Estimated by a model fitted to DFT

Fm-3m Na2Se(111) on R-3c Al2O3(0001) by ML-r2SCAN+rVV10 -> work of separation 1.82 J/m²
palladium diarsenide (100) [Pa-3] deposited on palladium(110) [Fm-3m] by ML-r2SCAN+rVV10 -> work of separation 3 J/m²
chromium dioxide (101) [P42/mnm] deposited on titanium(10-10) [P63/mmc] by ML-r2SCAN+rVV10 -> work of separation 5.73 J/m²
ruthenium disulfide (100) [Pa-3] deposited on magnesium selenide (100) [Fm-3m] by ML-r2SCAN+rVV10 -> work of separation 1.16 J/m²
Immm Ti3B4(001) on P63/mmc Pt2Si3(0001) by ML-r2SCAN+rVV10 -> work of separation 3.68 J/m²
beryllium(10-10) [P63/mmc] deposited on dicobalt boride (110) [I4/mcm] by ML-r2SCAN+rVV10 -> work of separation 5.33 J/m²
CoAl(110) on MgF2(100) (rutile structure) by ML-r2SCAN+rVV10 (remark: this method failed a lab check: a work of adhesion's change between two substrates) -> work of separation 0.4 J/m²
Cu3Au(100) [Pm-3m] deposited on Ni2In3(0001) [P-3m1] by ML-r2SCAN+rVV10 -> work of separation 2.52 J/m²
rhodium(001)/tetragonal zirconia-type zirconia(101) interface by ML-r2SCAN+rVV10 (remark: this method failed a lab check: a work of adhesion's change between two substrates) -> work of separation 1.63 J/m²
YCuO2(10-10) [P63/mmc] deposited on RbLuO2(10-14) [R-3m] by ML-r2SCAN+rVV10 -> work of separation 0.99 J/m²
CuAu(001) [P4/mmm] deposited on iridium(100) [Fm-3m] by ML-r2SCAN+rVV10 -> work of separation 4.67 J/m²
yttrium disilicide (001) [I41/amd] deposited on nickel disilicide (110) [Fm-3m] by ML-r2SCAN+rVV10 -> work of separation 1.58 J/m²
ruthenium aluminide (110)/bismuth oxide (010) interface by ML-r2SCAN+rVV10 (remark: this method failed a lab check: a work of adhesion's change between two substrates) -> work of separation 1.18 J/m²
indium monoselenide (0001) [P63/mmc] deposited on Sr3GeO(100) [Pnma] by ML-r2SCAN+rVV10 -> work of separation 0.78 J/m²
Cu3Au(110) [Pm-3m] deposited on nickel(110) [Fm-3m] by ML-r2SCAN+rVV10 -> work of separation 3.55 J/m²
Pm-3m VRh3(111) on Cmc21 Al4CO4(110) by ML-r2SCAN+rVV10 (remark: this method failed a lab check: work of separation) -> work of separation 1.34 J/m²
molybdenum mononitride (11-20) [P63mc] deposited on BaMoO3(110) [Pm-3m] by ML-r2SCAN+rVV10 -> work of separation 1.81 J/m²
TmAu(110) [Pm-3m] deposited on pentatungsten trisilicide (101) [I4/mcm] by ML-r2SCAN+rVV10 -> work of separation 3.23 J/m²
TmMg(100) [Pm-3m] deposited on Co2FeAl(100) [Fm-3m] by ML-r2SCAN+rVV10 -> work of separation 3.64 J/m²
TiGa3(001) [I4/mmm] deposited on ditantalum boride (101) [I4/mcm] by ML-r2SCAN+rVV10 -> work of separation 4.02 J/m²
silver subfluoride (10-10) [P-3m1] deposited on chromia(01-12) [R-3c] by ML-r2SCAN+rVV10 (remark: this method failed a lab check: work of separation) -> work of separation 1.5 J/m²
YNi2(110) [Fd-3m] deposited on titanium trialuminide (112) [I4/mmm] by ML-r2SCAN+rVV10 -> work of separation 3.66 J/m²
LaPd3(111) [Pm-3m] deposited on diplatinum silicide (100) [I4/mmm] by ML-r2SCAN+rVV10 -> work of separation 2.85 J/m²
Fm-3m Pb(100) on I4/mmm BaO2(001) by ML-r2SCAN+rVV10 (remark: this method failed a lab check: work of separation) -> work of separation 0.47 J/m²
ZrPtGe(001) [Pnma] deposited on niobium disilicide (10-11) [P6222] by ML-r2SCAN+rVV10 -> work of separation 3.3 J/m²
magnesium diboride (10-10) [P6/mmm] deposited on MgAu(111) [Pm-3m] by ML-r2SCAN+rVV10 -> work of separation 2.33 J/m²
Pnnm PtO2(010) on P-3m1 Sm2O2S(0001) by ML-r2SCAN+rVV10 -> work of separation 2.04 J/m²
carbon(110) [Fd-3m] deposited on red lead (100) [Pbam] by ML-r2SCAN+rVV10 -> work of separation 2.32 J/m²
Pt(001) on Mo-ended Mo3Si(001) (A15 structure) by ML-r2SCAN+rVV10 (remark: this method has passed no lab check, and failed one on pairs that react) -> work of separation 5.08 J/m²
Cmcm ZrSi(111) on P63/mmc V2AlC(10-10) by ML-r2SCAN+rVV10 -> work of separation 2.02 J/m²
V3B2(100) [P4/mbm] deposited on rubidium germanium iodide (110) [Pm-3m] by ML-r2SCAN+rVV10 (remark: this method failed a lab check: work of separation) -> work of separation 1.88 J/m²
Fm-3m LiI(110) on Pnma SrIn2O4(100) by ML-r2SCAN+rVV10 -> work of separation 1.21 J/m²